compound; space group; system; functional; remark; result
(11-20)-oriented rhombohedral ordered Sn0.5Ge0.5Se surface; R3m; -; ML-r2SCAN+rVV10; -; ionization energy 4.7 eV
(001)-oriented tetragonal Sr3Ti2O5F4 surface; I4/mmm; from the bulk band edges; ML-r²SCAN; -; ionization energy 6.0 eV
triclinic CrV3Bi2(PO4)6; P1; -; ML-r2SCAN+U; -; mean electron mass 28 m_e
KCl(110) [Fm-3m]/SrMg2As2(0001) [P-3m1] heterostructure; -; -; ML-r2SCAN+rVV10 with HSE06 band edges; -; valence offset (film less substrate) -4.3 eV
triclinic C21H16OS; P-1; -; ML-HSE06; -; electronic permittivity 3.2
tetragonal ZnLaCuO2(BO3); P4bm; at a temperature of 300 K; ML-r²SCAN; -; isotopically pure lattice thermal conductivity 3 W/(m K)
monoclinic BaHo7P7S8; C2/m; I_S; ML-DD-RSH-CAM; "further charges may be stable; 4f levels left out"; transition level above valence band (0/-1) 1.6 eV
amorphous H0.49Si0.43N0.08 (1.806 g/cm3); -; -; ML-r2SCAN+rVV10; a learned potential made the glass; Young's modulus 47 GPa
tetragonal Ag2ZnSiS4; I-42m; interstitial silver (Ag_i) diffusion, ion charge: 1, path: the easiest; ML-HSE06 on a learned potential's paths; -; migration barrier 0.1 eV
Ra6TeSe6S2; C2/m; -; ML-HSE06; -; electronic permittivity 5.2
monoclinic Sr3Rh; C2/m; -; ML-r2SCAN+rVV10; -; energy of formation -0.2 eV/atom
cubic ZrAuIn; F-43m; Zn_In, at the chemical potential limit most favorable to the defect; ML-r2SCAN with HSE06 band edges; further charges may be stable; formation energy with Fermi level in mid gap 0.8 eV
In0.5625Al0.25Ga0.1875As/In0.5625Ga0.4375As0.875P0.125 on InAs(110); -; -; ML-HSE06 with spin–orbit coupling; this method failed a lab check; hole barrier from the first layer into the second -0.1 eV
triclinic C28H32B2N8O2S4U; P-1; -; ML-r2SCAN+rVV10; -; mean electron mass 31 m_e
(100)-oriented orthorhombic La5AlCd3Ir3 surface; Imm2; -; ML-r²SCAN; -; work function 3.0 eV
a-SiO2/(Ba,Na)Ox/a-HfO2 (interlayer with Ba:Na = 50:50 and 10.9×10¹⁴ cations cm⁻²); -; -; ML-r²SCAN; "a learned potential made the glass; this method failed a lab check; the HfO2 is largely crystalline"; threshold shift -1.50 V